| Compound | Symmetry | Case | Functional | Remark | Result |
|---|---|---|---|---|---|
| Ti2Pd3Ag6 | C2/m | - | ML-r2SCAN | - | bulk modulus 130 GPa |
| P-4m2 InGaP2(112) [zincblende (110)] deposited on P4/ncc Sr3SiO5(101) | - | - | ML-r2SCAN+rVV10 | this method failed a lab check | work of separation 1.2 J/m² |
| Cr2Ni | Cmme | interstitial Ni diffusion, path: the easiest | ML-r2SCAN on a learned potential's paths | - | migration barrier 0.5 eV |
| Al (aluminium) | Fm-3m | antimony dissolved at low concentration | ML-r2SCAN | - | heat of solution from its element 1.4 eV |
| La6Be4RuPt5Rh | P-4m2 | (111) surface | ML-r2SCAN | - | work function 2.9 eV |
| Be(0001) deposited on Ga2O3(11−20) (corundum structure) | - | - | ML-r2SCAN+rVV10 with HSE06 band edges | - | electron barrier 0.2 eV |
| Ga2AlSbSe3 | Cm | (1 0 0) slab | ML-r2SCAN+rVV10 | - | surface energy 0.5 J/m2 |
| SrCoOsO6 | C2/m | at 300 K | ML-r2SCAN+U | - | isotopically pure lattice thermal conductivity 5 W/(m K) |
| Mg3LaN3 | P6_3/mmc | Se_N, in the growth that favours it most | ML-r2SCAN with HSE06 band edges | further charges may be stable | formation energy with Fermi level in mid gap 1.3 eV |
| KGaS2 (potassium gallium disulfide) | I4/mcm | - | ML-r2SCAN+rVV10 | without LO-TO splitting | highest zone-center phonon 384 cm-1 |
| Sr0.31B0.28Al0.22Si0.19O0.75N0.46 glass | - | - | ML-r2SCAN | a learned potential made the glass | static dielectric constant 9 |
| Fd-3m LiGa(110)/Cmc2_1 K2Se3(110) interface | - | - | ML-r2SCAN+rVV10 with HSE06 band edges | this method failed a lab check | electron barrier 0.5 eV |
| amorphous B90Y10 oxynitride with 24% N | - | - | ML-r2SCAN+rVV10 | a learned potential made the glass | Young's modulus 68 GPa |
| Mo2PdPt | C2/m | - | ML-r2SCAN | - | bulk modulus 263 GPa |
| Ge41W59 glass (2.292 g/cm3) | - | - | ML-r2SCAN+rVV10 | a learned potential made the glass | Young's modulus 163 GPa |
| Mg3BeTe4 | I-42m | temperature: 300 | ML-r2SCAN | - | mean lattice thermal conductivity with one isotope of each element at 300 K by the Boltzmann equation in r2SCAN 14 W/(m K) |
| interface of ZnCdSe (Zn fraction 0.5) with InP on InP(001) | - | - | ML-HSE06+SOC | this method failed a lab check | electron barrier from the first layer into the second 0.0 eV |
| MgAlNS | Pmn2_1 | - | ML-r2SCAN+rVV10 | - | bulk modulus 113 GPa |
| Cs10Be2P3Br3O13 | P-1 | V_O | ML-r2SCAN with HSE06 band edges | further charges may be stable | transition level above valence band (+1/0) 1.8 eV |
| interface of β-(Al0.375Ga0.625)2O3 with β-(Al0.75Ga0.25)2O3 on β-AlGaO3(001) | - | - | an ML model of a dielectric-dependent hybrid+SOC | this method failed a lab check | hole barrier from the first layer into the second 0.2 eV |
| Ag3NbSe4 | P-43m | Cl_Se | ML-r2SCAN+rVV10 with HSE06 band edges | further charges may be stable | transition level above valence band (+1/0) 1.1 eV |
| amorphous SiO2/HfO2 with an oxide layer of 75% Sr and 25% Mg | - | - | ML-r2SCAN | a learned potential made the glass; this method failed a lab check; the HfO2 is largely crystalline | threshold shift -1.01 V |
| KTlHg2Se4 | I222 | - | ML-r2SCAN+rVV10 | - | predicted band gap 1.3 eV |
| HfI2Cl2 | Cmmm | - | ML-r2SCAN+rVV10 | - | electron effective mass 1.3 m_e |